Approximate values from a learned model for materials that may not exist.

At the ML-r²SCAN with HSE06's shift level, amorphous W0.82Ca0.18O1.518N0.748 (remark: a learned potential made the glass; this method failed a lab check) shows an estimated Tauc gap of 3.30 eV.
According to ML-HSE06, amorphous Y0.42Si0.37Sr0.21O0.79N0.527 (remark: a learned potential made the glass) has an estimated gap with tail states of 3.70 eV.